Machine-learning estimates, not calculations

When a film of α-Pt2Si (101) on rhombohedral LiPb (11-20) is calculated with ML-estimated r2SCAN+rVV10, the ideal work of separation (W_sep) is 1.97 J/m2.
We ran ML-estimated r2SCAN+rVV10 on a film of AlB2-type YbSi2 (10-11) on TaN (11-20) (P-6m2) and found that its ideal work of separation (W_sep) is 2.6 J/m2.
We ran ML-estimated r2SCAN+rVV10 on a film of α-CdP2 (100) on cubic KTaO3 (110) and found that its ideal work of separation (W_sep) is 0.86 J/m2.
When Pm-3m ScAl3(110) on Fm-3m Al(111) is calculated with ML-estimated r2SCAN+rVV10, the ideal work of separation (W_sep) is 1.98 J/m2.